Rough figures, taken from calculations and perturbed at random

{"compound": "3C-SiC", "system": "complex of P at a Si site and the C vacancy", "method": "approximate HSE06", "+1/0 level relative to the VBM [eV]": 2.08}
{"compound": "germanium", "system": "extra, interstitial oxygen atom beside the germanium vacancy", "method": "approximate HSE06", "0/-1 level relative to the VBM [eV]": -0.06}
{"compound": "α-GaN", "system": "single N vacancy adjacent to a vacancy left by a missing Ga atom", "method": "approximate HSE06", "(-1/-2) level measured from the valence band maximum [eV]": 1.76}
{"compound": "diamond (C)", "system": "complex of Ge on the C site and a Sn atom occupying a C site", "method": "approximate HSE06", "remark": "Ge_C–Sn_C(+1) may not be converged; Ge_C–Sn_C(0) may not be converged", "transition level above valence band (+1/0) [eV]": 1.64}
{"compound": "orthorhombic Si2N2O", "system": "Al on Si's site next to interstitial H", "method": "approximate HSE06", "location of ε(+1/0) above the valence band edge [eV]": 0.05}
{"compound": "α-quartz SiO2", "space_group": "P3221", "system": "Mg_Si substitution beside Ga replacing a Si atom", "method": "approximate HSE06", "remark": "Ga_Si–Mg_Si(-3) may not be converged", "-2/-3 ionization level above the VBM [eV]": 4.85}
{"compound": "monoclinic ZrO2", "space_group": "P21/c", "system": "1NN complex of a single Mg atom replacing Zr with the Mg-on-Zr substitution", "method": "approximate HSE06", "thermodynamic -2/-4 level above the valence band [eV]": 1.56}
{"compound": "β-Si3N4", "system": "substitutional Ti on the Si sublattice beside a Mg_Si substitution", "method": "approximate HSE06", "ε(0/-1) − E_V [eV]": 0.41}
{"compound": "Hf0.5Zr0.5O2 in hafnia's polar orthorhombic form, with Hf and Zr in alternate (001) planes", "system": "Al_Hf-Ta_Hf complex", "method": "approximate HSE06", "remark": "some electrons of Al_Hf–Ta_Hf(-4) may be the host's own; Al_Hf–Ta_Hf(-4) may not be converged; some electrons of Al_Hf–Ta_Hf(-5) may be the host's own; Al_Hf–Ta_Hf(-5) may not be converged", "-4/-5 level relative to the VBM [eV]": 5.67}
{"compound": "bulk hexagonal BN", "system": "boron on the nitrogen site next to substitutional carbon on the nitrogen sublattice", "method": "approximate HSE06", "remark": "B_N–C_N(+3) may not be converged", "ε(+3/+1) referenced to the valence band edge [eV]": 0.07}
{"compound": "zinc-blende ZnSe", "system": "nearest-neighbour pair of N at a site normally held by Se and substitutional Li on the Zn site", "method": "approximate HSE06", "remark": "the host may rearrange around Li_Zn–N_Se(+1)", "ε(+1/-1) above the valence band maximum [eV]": 0.24}
{"compound": "monoclinic HfO2", "system": "1NN complex of interstitial O with interstitial O", "method": "approximate HSE06", "remark": "O_i–O_i(0) is lower with its parts further apart", "transition level for 0/-2 relative to the VBM [eV]": 2.26}
{"compound": "diamond cubic Si", "space_group": "Fd-3m", "system": "Zn on Si's site next to Zn on Si's site", "method": "approximate HSE06", "0/-1 level relative to the VBM [eV]": 0.55}
{"compound": "hafnon, HfSiO4", "system": "Hf vacancy immediately neighbouring a single H interstitial", "method": "approximate HSE06", "remark": "v_Hf–H_i(-5) may not be converged", "transition level above valence band (-3/-5) [eV]": 7.14}
{"compound": "alpha-Al2O3", "space_group": "R-3c", "system": "Ga substituting for Al paired with a Ge atom occupying an Al site", "method": "approximate HSE06", "transition level for +1/-1 relative to the VBM [eV]": 5.49}
{"compound": "B4 ZnO", "system": "Al on Zn's site next to N on O's site", "method": "approximate HSE06", "thermodynamic charge transition level (+1/0) from the valence band [eV]": 0.42}
{"compound": "cubic In2O3", "system": "F_i-F_i pair", "method": "approximate HSE06", "remark": "F_i–F_i(0) can rearrange into a lower defect; F_i–F_i can rearrange into a lower defect", "E(0/-1) − E_VBM [eV]": 1.05}
{"compound": "MgO", "space_group": "Fm-3m", "system": "Al at a site normally held by Mg directly beside substitutional B on the Mg site", "method": "approximate HSE06", "remark": "Al_Mg–B_Mg(-1) has rearranged away from the named sites; Al_Mg–B_Mg can rearrange into a lower defect", "+1/-1 thermodynamic level (from VBM) [eV]": 5.68}
{"compound": "wurtzite AlN", "space_group": "P63mc", "system": "V_Al-V_N complex", "method": "approximate HSE06", "ε(+1/0) − E_V [eV]": 1.97}
{"compound": "wurtzite BeO", "system": "complex of F at a site normally held by O and a vacant O site at nearest-neighbour separation", "method": "approximate HSE06", "thermodynamic 0/-1 level above the valence band [eV]": 7.23}
{"compound": "tetragonal GeO2", "system": "Ge vacancy", "method": "approximate HSE06", "remark": "the host may rearrange around v_Ge(-1); v_Ge can rearrange into a lower defect", "position of the -1/-2 level above the VBM [eV]": 1.33}
{"compound": "rhombohedral LaAlO3", "space_group": "R-3c", "system": "1NN complex of the H_i defect with N occupying one O site", "method": "approximate HSE06", "+5/+4 ionization level above the VBM [eV]": 0.34}
{"compound": "zinc-blende GaP", "system": "Mg-on-Ga substitution immediately neighbouring O substituting for P", "method": "approximate HSE06", "ε(0/-1) referenced to the valence band edge [eV]": 1.47}
{"compound": "zinc-blende InP", "system": "P vacancy", "method": "approximate HSE06", "position of the +3/+1 level above the VBM [eV]": -0.35}